# A fitted model's guesses for possibly hypothetical materials

Sr2Mn3Ge in R-3m | ML-DFT-r2SCAN | largest spin moment within a sphere: 4.0 μB
KFeB3As in I4/mmm | ML-DFT-r2SCAN | largest spin moment within a sphere: 2.2 μB
InNb<sub>2</sub>Co<sub>2</sub> in P4/mbm | ML-DFT-r2SCAN | largest spin moment within a sphere: 1.2 μB
PbV<sub>6</sub>S<sub>8</sub> in R-3 | ML-DFT-r2SCAN | largest spin moment within a sphere: 1.7 μB